Estimates, from a fitted model

Columns: ML-estimated static dielectric constant; ML-estimated room-temperature thermal conductivity [W/(m K)]
Bi2Pb3O9 (bismuth lead oxide) is 27.3, 1.72
Na3MoIO7 is 8.1, 1.10
Gd6Mn3Zn6As2O24 is 13.9, 1.90
Mn4As2O9 is 10.1, 3.25
Cs3FeO3 (cesium iron oxide) is 10.8, 0.93
Ti0.25Zr0.25Hf0.25Sn0.2125Bi0.0375O2 is 33.6, 2.39
Sr3La2Cr4O12 (strontium lanthanum chromium oxide) is 19.0, 2.70
Sr3CdFe2Te2O10 is 12.6, 1.32
Tm4Ge2Se7S3 is 15.6, 1.06
V4Co2PF29 is 5.0, 1.31
cubic Be0.1Mg0.9O (beryllium magnesium oxide) (Fm-3m) is 10.0, 16.3
Ag2BeSiO4 is 8.7, 1.81
Sr2PrNbBi6O15 is 48.5, 0.83
AgCO is 8.0, 1.57
Sr3ZrIr2O9 (strontium zirconium iridium oxide) is 21.2, 2.30
Y2GeSe5 is 15.7, 1.12
NaSmGa2O5 (sodium samarium gallium oxide) is 14.2, 3.14
TiBiAsO6 is 47.0, 2.20
Sr2CuGe2O7 is 8.8, 3.03
SrSc2O4 is 17.4, 4.48
barium gadolinium tantalum oxide is 38.5, 2.83
RbLiGe4O9 is 8.7, 2.51
lithium chlorate is 5.7, 1.71
Zn5Fe2Si2O12 is 10.9, 3.73
Li4Nd3HoSe8 (lithium neodymium holmium selenide) is 18.0, 1.51
Sr6Al4ZnSnAs10 is 14.9, 1.19
K3AlSi6As10 is 12.0, 2.81
MnO7Sm2Te2 is 15.4, 1.45
Ti0.25Zr0.25Mo0.01Hf0.24Sn0.25O2 is 28.4, 3.00
Sr8V4Ru3O24 (strontium vanadium ruthenium oxide) is 15.7, 1.99
LaPb5.75Ni0.25BrO7 is 25.2, 0.90
Ba5Nb2Sb2O15 is 24.0, 1.51